Estimates from a network trained on simulations for materials that may not exist (not simulated directly).

MoSi2(110) contact to ML GaTe by ML-r2SCAN+rVV10 with HSE06 band edges (remark: this method failed a lab check) => Schottky barrier height for electrons 0.49 eV
cubic InP(100)/tetragonal ZnGeP2(101) stack by ML-r2SCAN+rVV10 with HSE06 band edges => valence-band edge of the film above that of the substrate -0.10 eV
calcium niobium vanadium oxide (Ca2Nb2VO8) (C2/c, no. 15) by ML-r2SCAN+U => ΔHf -3.07 eV atom⁻¹
Lu2SiO4F2 (Pnma, no. 62), (010)-oriented surface, from the bulk band edges by ML-r²SCAN => valence band maximum below the vacuum level 8.01 eV
beryllium tin antimonide (BeSnSb2) (I-42d, no. 122), (100)-oriented surface by ML-r2SCAN+D4 => specific surface energy 0.77 J m-2
HfSiO4 with a BeSi3 metal gate by ML-r²SCAN (remark: a learned potential made the glass; this method failed a lab check) => Φm,eff 3.97 eV
amorphous Hf48Ni42Zr10 by ML-r²SCAN (remark: a learned potential made the glass) => mass density ρm 11.80 g/cm3
Si1−xGex (x = 0.9375)/Si1−xGex (x = 0.375), coherently strained to (001)-oriented Si0.4375Ge0.5625 by ML-HSE06 with spin–orbit coupling (remark: this method failed a lab check) => valence-band edge of the first layer above that of the second layer 0.51 eV
Sr(SCN)2 (P63/mmc), N on S's site by ML-DD-RSH-CAM (remark: further charges may be stable) => (+1/0) donor level above the valence band 1.49 eV
ZnInAlTe2Se2 (P21/m, no. 11) by ML-HSE => predicted band gap 1.90 eV
Ir2P/AlGaSb2(001) interface by ML-r²SCAN => energy per unit interface area 0.41 J m-2
palladium germanide (Pd5Ge3) (C2/c, no. 15), (100)-oriented surface by ML-r²SCAN => specific surface energy 1.04 J m-2
lanthanum yttrium oxide (La3YO7) (P212121, no. 19), La_Y–Y_La double antisite, charge: 0 by ML-r2SCAN+U => formation energy of a close antisite pair -0.05 eV
amorphous 64.6SiO2·22B2O3·13.4SrO by ML-r2SCAN+rVV10 (remark: a learned potential made the glass) => mass density ρm 2.43 g/cm3
amorphous 66.7Y2O3·33.3MgO by ML-r2SCAN+rVV10 (remark: a learned potential made the glass) => mass density ρm 4.81 g/cm3
Cs2KInF6 (Fm-3m), (221) surface, from the bulk band edges by ML-r²SCAN => valence band maximum below the vacuum level 7.64 eV